Surrogate-model predictions for materials that may not exist (not simulated directly):

Compound, Space group, System, Method, Remark, Result
Ti2GaO, P63/mmc, (10-10) surface, ML-r2SCAN, -, workfunction 3.6 eV
PrLi3Se3, "P-31m, #162", "neutral Li vacancy (VLi), Li-rich growth conditions", ML-r2SCAN+rVV10, -, formation energy 3.2 eV
amorphous Ge40As19Te41, -, -, ML-r2SCAN+rVV10, a learned potential made the glass, formation energy 0.1 eV atom⁻¹
amorphous As17S22Lu40Se21, -, -, ML-r2SCAN with HSE06's shift, a learned potential made the glass; this method failed a lab check, predicted Tauc gap energy E_T 2.3 eV
Mg3Sb2(10-11) (P-3m1) on MoS2(0001) (P63/mmc), -, -, ML-r2SCAN+rVV10 with HSE06 band edges, -, valence band offset ΔE_v (positive if lower in MoS2) 1.3 eV
MgZrO3, R-3c, -, ML-HSE06, -, predicted energy gap 5.8 eV
single-layer ZrNCl in contact with Td-WTe2, -, -, ML-r2SCAN+rVV10 with HSE06 band edges, this method failed a lab check, φ_Bn 0.2 eV
amorphous Bi40As17Te43, -, -, ML-r2SCAN with HSE06's shift, a learned potential made the glass; this method failed a lab check, predicted Tauc gap energy E_T 0.8 eV
SbSi, "I4mm, #107", -, ML-r2SCAN, -, electrical resistivity at 300 K 10 μΩ-cm
RbUP2O8, "P-3m1, #164", -, ML-HSE06, -, predicted energy gap 3.8 eV
Au with K in solid solution (700 K), -, -, ML-r2SCAN, -, free energy of grain boundary segregation -0.9 eV
HfTi3N, "Pmn21, #31", (010)-oriented surface, an ML model of the study of adsorption in HSE06+D4 (starting from r2SCAN's structures), -, H adsorption energy (HSE06+D4) -1.3 eV
B13H17N7O, "P-1, #2", -, ML-r2SCAN+rVV10, -, electron effective mass m* 7 m_e
Ca3Al2P4, "C2/c, #15", substitutional Zn impurity at the Al site (ZnAl), ML-HSE06, further charges may be stable, transition level ε(0/1-) measured from the VBM 0.0 eV
CaRu2, "P63/mmc, #194", -, ML-PBEsol, -, electrical resistivity at 300 K 46 μΩ-cm
"junction between In0.1875Al0.8125As0.1875P0.8125 and In0.625Ga0.375As0.5Sb0.5, strained to InP (001)", -, -, ML-HSE06 + spin-orbit coupling, this method failed a lab check, valence band offset ΔE_v (positive if lower in In0.625Ga0.375As0.5Sb0.5) -1.1 eV